All values below are estimates from a machine-learned model of what the named method would give, not calculations or measurements. Some random noise has been added.

ML-HSE | a defect pair of oxygen-site bromine and the fluorine interstitial in ferroelectric orthorhombic HfO2 | complex binding energy for neutral defects (positive means attraction) | 3.6 eV
When a boron–nitrogen defect pair (BGa–NAs) in cubic gallium monoarsenide is treated with ML-HSE, the binding energy (positive if they attract) (between neutral defects) is -0.4 eV.
ML-HSE predicts the binding energy Eb (neutral defects, > 0 is attractive) for the (Bi_O–Moᵢ) defect complex in bixbyite diindium trioxide (Ia-3) to be 1.33 eV.
Estimated Eb (neutral defects, positive means attraction) for a tungsten–zinc defect pair (W(i)–Zn(i)) in beta-gallium oxide (C2/m) (ML-HSE): about -0.89 eV.
Within ML-HSE, the E<sub>bind</sub> (neutral defects, positive = bound) for the complex formed by Te incorporated on the O sublattice and a missing Ga atom in InGaZnO<sub>4</sub> (P2/m, compositionally ordered alloy) comes to 5.8 eV.
Going by ML-HSE, the pairing energy for neutral pair from neutral constituents (energy cost of separating the pair) for Ta substituting for Mo next to a Co interstitial defect in 2H-moly disulfide (P63/mmc) should be 1.1 eV.
We report the ML-HSE binding energy (positive if they attract) (between neutral defects) for the Fe_Zn–Ga_Zn complex in wurtzite zinc oxide as about 0.84 eV.
The ML-HSE functional places the binding energy (drop in energy from two distant neutral defects to one neutral pair) for the 1NN complex of the selenium-on-S substitution with the Sn_W substitutional defect in 1L WS2 at about 0.52 eV.
Result for N on F's site next to Y on Ca's site in CaF2 (Fm-3m), ML-HSE level, binding energy (neutral pair from neutral constituents, positive means attraction): 4.96 eV.
